In0.3125Al0.6875N/Al0.5625Ga0.4375N on AlN(0001) / ML-HSE06 + SOC (remark: this method failed a lab check) / conduction band lineup (Al0.5625Ga0.4375N measured from In0.3125Al0.6875N) 1.04 eV
MgIn on top of InGaAs2(110) / ML-r²SCAN / interface energy 0.23 J/m²
AlGaLa6 (I4/mmm, #139), La and Ga on each other's sites, charge: 0 / ML-r²SCAN / formation energy of a close antisite pair 1.14 eV
Fr2Zn2Sn3Te6 (P41) / ML-r²SCAN+rVV10 / me* 0.42 mₑ
La2Mg3Pd12Sb7Zr (P-3, #147) / ML-r²SCAN / estimated E_gap 0.00 eV
In0.4375Ga0.5625As/GaAs0.0625Sb0.9375 heterojunction, pseudomorphic on GaAs(001) / ML-HSE06 + SOC (remark: this method failed a lab check) / valence band lineup (In0.4375Ga0.5625As measured from GaAs0.0625Sb0.9375) -0.91 eV
CuPtSe2 (P2/m, #10) / ML-r²SCAN / formation energy from the elements -0.30 eV/atom
non-crystalline Zr0.69Ti0.18La0.13O1.935 / ML-r²SCAN (remark: a learned potential made the glass) / εs 24.6
Rb3SrNi2F9 (P-3m1) / ML-r²SCAN+U / me* 20.1 mₑ
amorphous Ti0.8Hf0.2O1.71N0.19 on GaN / ML-r²SCAN with hybrid band edges (remark: a learned potential made the glass; this method failed a lab check) / electron injection barrier 0.52 eV
cobalt(III) phosphate (I41md, #109) / ML-r²SCAN+U / static εr 14.7
MgO6PtY2 (P21/c, #14) / ML-r²SCAN+U and HSE06 / ε∞ 4.46
non-crystalline Ga0.06Si0.09Se0.85 / an ML model of a learned potential / dens. 3.90 g/cc
CoGe2LaMn (I-4m2, #119) / ML-r²SCAN / bulk elastic modulus 89 GPa
TiN(100) on a trigonal La2O3(0001) substrate / ML-r²SCAN+rVV10 with HSE06 band edges (remark: this method failed a lab check) / electron Schottky barrier 1.29 eV
ZrSiSe–PdS2 monolayer interface / ML-r²SCAN+rVV10 with HSE06 band edges (remark: this method failed a lab check) / electron Schottky barrier 0.92 eV
Ba4CeO12S3 (R-3m, #166), (02-21) face / an ML model of the study of adsorption in HSE06+D4 (starting from r²SCAN's structures) / energy of adsorption of CO from the D4-corrected HSE06 hybrid functional -0.57 eV
Ga4P3Sb (Amm2, #38), (100) face, from the bulk band edges / ML-r²SCAN+rVV10 / IP 4.92 eV
C4Ca2Tl2Zr5 (R-3m, #166) / ML-r²SCAN / G 63 GPa
BaGa2Mg5Te9 (Cc, #9), (112) face, from the bulk band edges / ML-r²SCAN+rVV10 / IP 5.63 eV
GaRu3 (P63/mmc, #194), Ru vacancy diffusion, path: the easiest / ML-r²SCAN on a learned potential's paths / migration energy barrier 1.68 eV
non-crystalline Mg0.25As0.24Te0.11Se0.4 / ML-r²SCAN+rVV10 (remark: a learned potential made the glass) / formation energy E_f -0.55 eV/atom
BaNpVO6 (P312) / ML-HSE06 / estimated E_gap 2.42 eV
AlO5ScSi (Pna21, #33) / ML-r²SCAN / formation energy from the elements -3.34 eV/atom
amorphous Si67Te28B5 oxide / ML-r²SCAN with HSE06's shift (remark: a learned potential made the glass; this method failed a lab check) / estimated optical band gap (Tauc) 4.15 eV
CaPtSnSr (R3m, #160) / ML-r²SCAN+rVV10 / estimated E_gap 0.00 eV
O7Ta2Zr (Pnna, #52) / ML-r²SCAN / electronic part of the relative permittivity at the r²SCAN level 4.87
Au3BaPt2 (P6/mmm, #191) / ML-r²SCAN / estimated E_gap 0.00 eV
AlCu2Hf (I41/amd, #141) / ML-r²SCAN / bulk elastic modulus 144 GPa
amorphous Sn–Zn–Ga–O (16.5 at.% Sn, 13.4 at.% Zn, 9.4 at.% Ga and 60.6 at.% O) / ML-r²SCAN+rVV10 (remark: a learned potential made the glass) / formation energy E_f -1.76 eV/atom
Bi2STe2 (R-3m, #166), F-on-Te substitution / ML-HSE06 (remark: further charges may be stable) / (0/+) donor level above the valence band 0.73 eV
zirconium monotelluride (P-6m2, #187), (0001) face / ML-r²SCAN / r2SCAN-calculated sulfur adsorption energy ΔE_S -3.66 eV